Estimated by a model fitted to DFT

Task: estimate the estimated r2SCAN+rVV10 result for Cu2ZnSnS4 (100)/CuBSe2 (101).
Answer: separation work 1.2 J/m²

Task: estimate the estimated r2SCAN+rVV10 result for LaS (100)/TiAl3 (112).
Answer: separation work 1.4 J/m²

Task: estimate the estimated r2SCAN+rVV10 result for P63/mmc Ru(0001) on F-43m CdS(111)B (remark: this method failed a lab check: work of separation).
Answer: separation work 2.7 J/m²

Task: estimate the estimated r2SCAN+rVV10 result for RbDyS2 (0001)/cubic CdS (111)A.
Answer: separation work 0.3 J/m²

Q: What does estimated r2SCAN+rVV10 give for AlAs (100)/Rb3AuO (100)?
A: The separation work is 1.2 J/m².

Task: estimate the estimated r2SCAN+rVV10 result for SeO2 (100)/Ba2NF (10-14).
Answer: separation work 1 J/m²

Task: estimate the estimated r2SCAN+rVV10 result for HfSi2 (001)/BaTiF6 (11-20) (remark: this method failed a lab check: work of separation).
Answer: separation work 0.6 J/m²

Q: What does estimated r2SCAN+rVV10 give for SrMg (100)/AlInP2 (001) [zincblende (100)] (remark: this method failed a lab check: work of separation)?
A: The separation work is 1.8 J/m².

Task: estimate the estimated r2SCAN+rVV10 result for R-3m RbYS2(0001) on R3m InSe(0001).
Answer: separation work 0.2 J/m²

Task: estimate the estimated r2SCAN+rVV10 result for Fm-3m ZrC(100) on I4/mmm TiGa3(112).
Answer: separation work 2.2 J/m²

Task: estimate the estimated r2SCAN+rVV10 result for PtTe2 (0001)/hexagonal YSi2 (11-20).
Answer: separation work 0.8 J/m²

Task: estimate the estimated r2SCAN+rVV10 result for PdCu3 (100)/CuBS2 (101) (remark: this method failed a lab check: work of separation).
Answer: separation work 2 J/m²

Task: estimate the estimated r2SCAN+rVV10 result for CoPt (001)/NaI (110) (remark: this method failed a lab check: work of separation).
Answer: separation work 0.9 J/m²

Task: estimate the estimated r2SCAN+rVV10 result for Mg (10-10)/HgCdTe2 (100) [zincblende (110)] (remark: this method failed a lab check: work of separation).
Answer: separation work 1.1 J/m²

Q: What does estimated r2SCAN+rVV10 give for Fm-3m Li2S(111) on R-3m B6As(0001)?
A: The separation work is 0.7 J/m².

Q: What does estimated r2SCAN+rVV10 give for LaCd (100)/TiC (100)?
A: The separation work is 2.3 J/m².